Machine-learning estimates, not calculations

1. Cmcm HfTe5(021) on P63/mmc Ti2GaC(0001): ML-r2SCAN+rVV10 separation work 3.09 J m⁻²
2. monoclinic V2O5(001)/wurtzite CuI(10-10) junction: ML-r2SCAN+rVV10 separation work 0.34 J m⁻²
3. hexagonal Zn(0001)/tetragonal SrGa4(101) junction: ML-r2SCAN+rVV10 separation work 1.25 J m⁻²
4. C2/m NbSb2(001) on Fm-3m HoN(100): ML-r2SCAN+rVV10 (remark: this method failed a lab check: work of separation) separation work 1.93 J m⁻²
5. I41/amd MoB(001) on F-43m YNiBi(110): ML-r2SCAN+rVV10 (remark: this method failed a lab check: work of separation) separation work 2.68 J m⁻²
6. hexagonal CdS(0001)A/wurtzite CuI(10-10) junction: ML-r2SCAN+rVV10 separation work 0.48 J m⁻²
7. hexagonal WC(11-20)/B2 TbMg(110) junction: ML-r2SCAN+rVV10 separation work 3.18 J m⁻²
8. TiAl(101) in contact with orthorhombic perovskite-type LaGaO3(120): ML-r2SCAN+rVV10 (remark: this method failed a lab check: a work of adhesion's change between two substrates) ideal work of separation (W_sep) 2.1 J m⁻²